Machine-learning estimates, not calculations

ML-predicted r²SCAN+rVV10 run on orthorhombic zinc germanium nitride (100) on a rhombohedral boron subarsenide (01-12) substrate finished: work per unit area to separate the interface into two free surfaces = 3.49 J/m²
ML-predicted r²SCAN+rVV10 run on hexagonal magnesium diboride (10-10) on an orthorhombic dimolybdenum carbide (101) substrate finished: work per unit area to separate the interface into two free surfaces = 5.7 J/m²
ML-predicted r²SCAN+rVV10 run on cubic iridium(111) on a cubic lanthanum nitride (100) substrate (remark: this method failed a lab check: work of separation) finished: work per unit area to separate the interface into two free surfaces = 2.25 J/m²
ML-predicted r²SCAN+rVV10 run on tetragonal chromium dioxide (110) on a tetragonal cadmium germanium arsenide (110) substrate (remark: this method failed a lab check: work of separation) finished: work per unit area to separate the interface into two free surfaces = 0.88 J/m²
ML-predicted r²SCAN+rVV10 run on tetragonal titanium hydride (101) on a cubic lanthanum dihydride (111) substrate finished: work per unit area to separate the interface into two free surfaces = 1.25 J/m²
ML-predicted r²SCAN+rVV10 run on P63/mmc Tb(0001) on P-6m2 LiPd(10-10) finished: work per unit area to separate the interface into two free surfaces = 3.34 J/m²
ML-predicted r²SCAN+rVV10 run on hexagonal scandium diboride (11-20) on a trigonal calcium magnesium nitride (10-11) substrate (remark: this method failed a lab check: work of separation) finished: work per unit area to separate the interface into two free surfaces = 1.67 J/m²
ML-predicted r²SCAN+rVV10 run on titanium dioxide (110) [P42/mnm] on a hexagonal silicon nitride (11-20) substrate finished: work per unit area to separate the interface into two free surfaces = 2.2 J/m²
ML-predicted r²SCAN+rVV10 run on tetragonal manganese aluminum (001) on a hexagonal rhenium(10-10) substrate finished: work per unit area to separate the interface into two free surfaces = 4.75 J/m²
ML-predicted r²SCAN+rVV10 run on tetragonal diiron boride (211) on a tetragonal dicobalt boride (101) substrate finished: work per unit area to separate the interface into two free surfaces = 4.27 J/m²
ML-predicted r²SCAN+rVV10 run on fcc palladium(111) on a hexagonal SrCuAs(10-12) substrate (remark: this method failed a lab check: work of separation) finished: work per unit area to separate the interface into two free surfaces = 2.48 J/m²
ML-predicted r²SCAN+rVV10 run on film of tin(100) on B-terminated magnesium diboride (0001) (remark: this method has passed no lab check, and failed one on pairs that react) finished: reversible work per unit area to separate the interface into two free surfaces = 2.3 J/m²
ML-predicted r²SCAN+rVV10 run on orthorhombic copper germanide (001) on an orthorhombic tetraindium triselenide (100) substrate (remark: this method failed a lab check: work of separation) finished: work per unit area to separate the interface into two free surfaces = 1.37 J/m²
ML-predicted r²SCAN+rVV10 run on δ-Ni2Si(100) on a fcc palladium(110) substrate finished: work per unit area to separate the interface into two free surfaces = 4.25 J/m²
ML-predicted r²SCAN+rVV10 run on orthorhombic strontium bismuth tantalate (100) on a cubic zinc selenide (100) substrate finished: work per unit area to separate the interface into two free surfaces = 1.3 J/m²
ML-predicted r²SCAN+rVV10 run on film of lanthanum(111) on MgB-terminated magnesium diboride (10−14) (remark: this method has passed no lab check, and failed one on pairs that react) finished: reversible work per unit area to separate the interface into two free surfaces = 2.68 J/m²
ML-predicted r²SCAN+rVV10 run on anti-ThCr2Si2-type Gd2BiO2(001) on a C15 YPt2(110) substrate finished: work per unit area to separate the interface into two free surfaces = 2.89 J/m²
ML-predicted r²SCAN+rVV10 run on film of titanium aluminide (101) on lead(II) oxide (001) (remark: this method failed a lab check: a work of adhesion's change between two substrates) finished: reversible work per unit area to separate the interface into two free surfaces = 0.59 J/m²
ML-predicted r²SCAN+rVV10 run on rhombohedral SnSb2Te4(0001) on a rhombohedral KPrO2(10-14) substrate finished: work per unit area to separate the interface into two free surfaces = 0.45 J/m²
ML-predicted r²SCAN+rVV10 run on P63/mmc Tc(0001) on R-3m PdCoO2(01-15) finished: work per unit area to separate the interface into two free surfaces = 3.53 J/m²
ML-predicted r²SCAN+rVV10 run on L12 VRh3(110) on a fcc palladium(100) substrate finished: work per unit area to separate the interface into two free surfaces = 4.91 J/m²
ML-predicted r²SCAN+rVV10 run on film of silver(111) on β-silicon nitride-type silicon nitride (0001) (remark: this method failed its lab check) finished: reversible work per unit area to separate the interface into two free surfaces = 1.01 J/m²
ML-predicted r²SCAN+rVV10 run on C2/m CuAl(001) on Fm-3m Na2Se(111) (remark: this method failed a lab check: work of separation) finished: work per unit area to separate the interface into two free surfaces = 0.76 J/m²
ML-predicted r²SCAN+rVV10 run on cubic barium zirconate (100) on a tetragonal copper cadmium germanium selenide (001) substrate finished: work per unit area to separate the interface into two free surfaces = 0.85 J/m²
ML-predicted r²SCAN+rVV10 run on cubic dysprosium oxide (110) on a cubic lithium chloride (100) substrate finished: work per unit area to separate the interface into two free surfaces = 0.69 J/m²
ML-predicted r²SCAN+rVV10 run on hexagonal scandium diboride (0001) on an orthorhombic MgTe2O5(010) substrate (remark: this method failed a lab check: work of separation) finished: work per unit area to separate the interface into two free surfaces = 5.02 J/m²
ML-predicted r²SCAN+rVV10 run on hexagonal Nb5N6(0001) on a trigonal MgO2H2(0001) substrate (remark: this method failed a lab check: work of separation) finished: work per unit area to separate the interface into two free surfaces = 1.96 J/m²
ML-predicted r²SCAN+rVV10 run on tetragonal Pd4Se(001) on an orthorhombic bismuth metasilicate (110) substrate (remark: this method failed a lab check: work of separation) finished: work per unit area to separate the interface into two free surfaces = 1.42 J/m²
ML-predicted r²SCAN+rVV10 run on Pnma HfSi(110) on I4/mmm WSi2(001) finished: work per unit area to separate the interface into two free surfaces = 2.86 J/m²
ML-predicted r²SCAN+rVV10 run on P21/m Ir4Si5(001) on P6/mmm VB2(10-12) finished: work per unit area to separate the interface into two free surfaces = 4.12 J/m²
ML-predicted r²SCAN+rVV10 run on cubic Ba3SnO(100) on a tetragonal zinc germanium arsenide (100) substrate (remark: this method failed a lab check: work of separation) finished: work per unit area to separate the interface into two free surfaces = 1.74 J/m²
ML-predicted r²SCAN+rVV10 run on fcc rhodium(111) on a hexagonal CaAgP(0001) substrate (remark: this method failed a lab check: work of separation) finished: work per unit area to separate the interface into two free surfaces = 1.82 J/m²